A fitted model's guesses (not simulated directly):

La₂MgIrO₆(01-12) slab (space group R-3)
functional: ML-r2SCAN
work function φ: 3.22 eV

Na₃AgZn(101) slab (space group P2₁/m)
functional: ML-r2SCAN
work function φ: 2.62 eV

Ca₃LaIn₄(11-23) slab (space group R-3m)
functional: ML-r²SCAN+rVV10
work function φ: 3.27 eV

RhZn3Ga4 (space group P4/mmm), (201) surface
functional: ML-r2SCAN
work function φ: 4.34 eV

Fr3Ru2O8 (space group P4332), (211) surface
functional: ML-r2SCAN
work function φ: 4.28 eV

RuAg (space group Pm-3m), (110) surface
functional: ML-r2SCAN
work function φ: 4.61 eV

Zr₃Ge₃Cu(021) slab (space group Cmcm)
functional: ML-r2SCAN
work function φ: 4.08 eV

Ru2VSi (space group Fm-3m), (331) surface
functional: ML-r2SCAN
work function φ: 4.42 eV